Surrogate-model predictions

Q: What does surrogate HSE06 give for La on Hf's site next to Ni on Hf's site in polar orthorhombic HfO2?
A: The stabilization energy of the pair in La_Hf(-1) + Ni_Hf(0) → La_Hf–Ni_Hf(-1) is 0.59 eV.

Q: What does ML-HSE06 give for the Li_i defect and a single Mo atom replacing Ga on neighbouring sites in β-Ga2O3?
A: The charge-conserving binding energy for Mo_Ga(+3) + Li_i(+1) → Mo_Ga–Li_i(+4) is -1.01 eV.

Q: What does ML-r2SCAN give for Y_int in the +1 charge state in SiC (3C)?
A: The diffusion barrier is 1.95 eV.

Q: What does surrogate HSE06 give for the Ge_Zr substitutional defect next to the Si-on-Zr substitution in monoclinic ZrO2 (remark: shallow levels aren't counted)?
A: The charge transition level (+1/0) below the conduction band minimum is 4.4 eV.